ML-r2SCAN+rVV10 predicts that Ba2InNbN4 (R3m, #160) has a formation enthalpy of -0.91 eV/atom. ML-HSE06 predicts that La15ErGa16O48 (R32, #155) has a formation enthalpy of -2.79 eV/atom.